Estimates for ideal, clean interfaces

| Formula | Theory | Remark | Ideal work of separation [J m-2] |
|---|---|---|---|
| P6₃/mmc La(0001)/F4̄3m BeSe(110) | ML-r2SCAN+rVV10 | this method failed a lab check: work of separation | 1.29 |
| P4/mmm MnGa(001)/P4₂/nmc Nb₄O₅(100) | ML-r2SCAN+rVV10 | - | 3.26 |
| Re(0001) on Ta2Si(112) (CuAl2 structure) | ML-r2SCAN+rVV10 | this method has passed no lab check, and failed one on pairs that react | 4.73 |
| Pm-3m RuAl(110) on Ia-3 Lu2O3(110) | ML-r2SCAN+rVV10 | this method failed a lab check: work of separation | 1.44 |
| Fd3̄m C(100)/P6₃mc MgTe(112̄0) | ML-r2SCAN+rVV10 | - | 2.36 |
| P4₂/mnm IrO₂(110)/Fm3̄m TbAs(100) | ML-r2SCAN+rVV10 | - | 2.66 |
| R3̄m Y₂C(0001)/R3̄c LaAlO₃(0001) | ML-r2SCAN+rVV10 | this method failed a lab check: work of separation | 1.31 |
| CuAu(101) deposited on La-terminated La₂SiO₅(010) | ML-r2SCAN+rVV10 | this method failed a lab check: a work of adhesion's change between two substrates | 0.94 |
| Rh(111) deposited on RuB₂(110) | ML-r2SCAN+rVV10 | this method has passed no lab check, and failed one on pairs that react | 4.53 |
| Pm-3m BaSnO3(100) on Pmc21 AlGaN2(100) [wurtzite (11-20)] | ML-r2SCAN+rVV10 | - | 2.17 |
| Pm3̄m Ca₃BiN(110)/F4̄3m GaP(110) | ML-r2SCAN+rVV10 | - | 0.87 |
| Cmc21 Bi2SiO5(100) on Pmc21 AlInN2(010) [wurtzite (10-10)] | ML-r2SCAN+rVV10 | - | 1.71 |
| R-3m CaCN2(11-20) on Fm-3m K2Te(110) | ML-r2SCAN+rVV10 | - | 0.69 |
| P6/mmm YSi2(10-10) on Fm-3m Na2Se(111) | ML-r2SCAN+rVV10 | this method failed a lab check: work of separation | 0.37 |
| Fdd2 Y₃Ge₅(001)/P2₁/m ZrSe₃(001) | ML-r2SCAN+rVV10 | this method failed a lab check: work of separation | 0.44 |
| Fm3̄m BaF₂(110)/F4̄3m TaRuSb(110) | ML-r2SCAN+rVV10 | - | 1.21 |
| P6/mmm YSi₂(101̄0)/P4/nmm LaOF(001) | ML-r2SCAN+rVV10 | this method failed a lab check: work of separation | 1.06 |
| P4/nmm TaMoN(001)/P6₃/mmc Ti₂AlN(0001) | ML-r2SCAN+rVV10 | - | 3.38 |
| Al(111) deposited on Zr-terminated SrZrO₃(101) | ML-r2SCAN+rVV10 | this method failed a lab check: a work of adhesion's change between two substrates | 1.23 |
| P4/mmm NbIr(100)/F4̄3m InP(110) | ML-r2SCAN+rVV10 | this method failed a lab check: work of separation | 3.06 |
| P6̄2m Pd₂Si(112̄1)/Im3̄m Fe(110) | ML-r2SCAN+rVV10 | - | 3.78 |
| Pm3̄m TmAu(100)/Cmcm CrB(111) | ML-r2SCAN+rVV10 | - | 3.35 |
| Im3̄m Na(100)/Pca2₁ PtGeSe(010) | ML-r2SCAN+rVV10 | this method failed a lab check: work of separation | 1.32 |
| Fe(110) on YB-ended YB2(11−21) (aluminium diboride structure) | ML-r2SCAN+rVV10 | this method has passed no lab check, and failed one on pairs that react | 4.1 |
| Pm3̄n Nb₃Ge(100)/Fm3̄m Rh(100) | ML-r2SCAN+rVV10 | - | 5.65 |
| P4₂/mnm RuO₂(101)/Pm3̄m TiRu(110) | ML-r2SCAN+rVV10 | - | 4.64 |
| Fddd Sc₂Se₃(001)/Fm3̄m SnTe(110) | ML-r2SCAN+rVV10 | - | 0.49 |
| Fd-3m Pd13Te3(100) on P4mm BaTiO3(100) | ML-r2SCAN+rVV10 | this method failed a lab check: work of separation | 1.33 |
| Pm3̄m NiAl(110)/C2/m BiSe₂(100) | ML-r2SCAN+rVV10 | this method failed a lab check: work of separation | 1.55 |
| Pmmn CuTe(001)/C2/c GdNbO₄(110) | ML-r2SCAN+rVV10 | this method failed a lab check: work of separation | 0.32 |
| Pm-3m SmRh(110) on I4/mcm W5Si3(101) | ML-r2SCAN+rVV10 | - | 3.6 |
| Pm3̄n V₃Ge(110)/Fd3̄m HfW₂(111) | ML-r2SCAN+rVV10 | - | 5.79 |